Surrogate-model predictions

Crystal	Functional	Interfacial work of separation [J/m^2]
hexagonal MnBi(101̄0)/FeB-type ZrGe(010) interface	ML-estimated r2SCAN+rVV10	1.5
zircon-type ThSiO₄(110)/tetragonal ScVO₄(110) interface	ML-estimated r2SCAN+rVV10	1.7